Estimated by a model fitted to DFT

With ML-r2SCAN+rVV10, we obtain for R3m MoS2(0001) on I-42d CuInS2(101) an ideal work of separation (W_sep) of 0.26 J/m2.